Machine-learning estimates, not calculations

| compound | functional | remark | result |
|---|---|---|---|
| Fm-3m NbN(100) on R-3m LaCuO2(01-12) | surrogate r²SCAN+rVV10 | this method failed a lab check: work of separation | separation work 1.24 J m⁻² |
| PrPt2(110) deposited on NdPt2(110) | surrogate r²SCAN+rVV10 | - | separation work 3.74 J m⁻² |
| R32 Ni3Se2(10-11) on Fm-3m PbSe(110) | surrogate r²SCAN+rVV10 | this method failed a lab check: work of separation | separation work 0.9 J m⁻² |
| Ta2C(01-11) deposited on YB2(11-20) | surrogate r²SCAN+rVV10 | - | separation work 3.46 J m⁻² |
| Ti6Ge5(011) deposited on Ta2Ni(101) | surrogate r²SCAN+rVV10 | - | separation work 4.08 J m⁻² |
| Nb3Te4(10-10) deposited on ThNiSn(110) | surrogate r²SCAN+rVV10 | this method failed a lab check: work of separation | separation work 1.4 J m⁻² |
| Cu(111) on a Mo5Si3(101) substrate | surrogate r²SCAN+rVV10 | this method has passed no lab check, and failed one on pairs that react | ideal work of separation (W_sep) 3.43 J m⁻² |
| LaRh2(111) deposited on NbBO4(100) | surrogate r²SCAN+rVV10 | this method failed a lab check: work of separation | separation work 1.78 J m⁻² |
| Rh(001) on Mo2N(001) (anti-anatase structure) | surrogate r²SCAN+rVV10 | this method has passed no lab check, and failed one on pairs that react | ideal work of separation (W_sep) 4.34 J m⁻² |
| Be(0001) deposited on InGaO3(0001) | surrogate r²SCAN+rVV10 | this method failed a lab check: work of separation | separation work 2.49 J m⁻² |
| Ba2ZnSb2(011) deposited on rhombohedral MoS2(0001) | surrogate r²SCAN+rVV10 | - | separation work 0.36 J m⁻² |
| I4/mmm NbGa3(112) on Pna21 ZnSiN2(010) | surrogate r²SCAN+rVV10 | this method failed a lab check: work of separation | separation work 2.04 J m⁻² |
| MgPd(111) deposited on NaI(100) | surrogate r²SCAN+rVV10 | this method failed a lab check: work of separation | separation work 0.65 J m⁻² |
| Be(0001) on a Zr-ended SrZrO3(010) substrate | surrogate r²SCAN+rVV10 | this method failed a lab check: a work of adhesion's change between two substrates | ideal work of separation (W_sep) 1.22 J m⁻² |
| CuZn(110) on a Ti2N(110) substrate | surrogate r²SCAN+rVV10 | this method has passed no lab check, and failed one on pairs that react | ideal work of separation (W_sep) 2.89 J m⁻² |
| TaAs(103) deposited on NiSb(0001) | surrogate r²SCAN+rVV10 | - | separation work 2.85 J m⁻² |